Surrogate-model predictions

When SrSn(010) on MgB2(0001) is calculated with ML-predicted r2SCAN+rVV10, the W_sep is 1.95 J m-2. We ran ML-predicted r2SCAN+rVV10 on VIr3(100) on cubic SrZrO3(100) (remark: this method failed a lab check: work of separation) and found that its W_sep is 2.2 J m-2. We ran ML-predicted r2SCAN+rVV10 on Be(0001) on Nb3Se4(10-10) and found that its W_sep is 1.51 J m-2. When Pnma LaScO3(001) on P-4m2 InGaAs2(100) [zincblende (110)] is calculated with ML-predicted r2SCAN+rVV10, the W_sep is 1.38 J m-2.